Estimated by a model fitted to DFT

Within surrogate HSE06, a La atom occupying a Hf site next to P in place of one O atom in monoclinic HfO2 is found to have a stabilization energy of the pair in La_Hf(-1) + P_O(+3) → La_Hf–P_O(+2) of 1.3 eV. A nearest-neighbor pair of a C interstitial and an Au atom occupying a C site in 4H-SiC [P63mc] was studied in ML-estimated HSE06, where its binding energy (positive if they attract) (Fermi level at the conduction band's bottom) equals 0.72 eV. Within ML-HSE06, Sc on Al's site next to Zr on Al's site in wurtzite AlN (remark: shallow levels aren't counted) is found to have a +1/0 ionization level above the VBM of 4.26 eV.